Estimated by a model fitted to DFT

* HfO2 in Pca21, nearest-neighbor pair of tantalum substituting for hafnium and phosphorus in place of one hafnium atom: ML-predicted HSE06 equilibrium binding energy at the conduction band's bottom -0.8 eV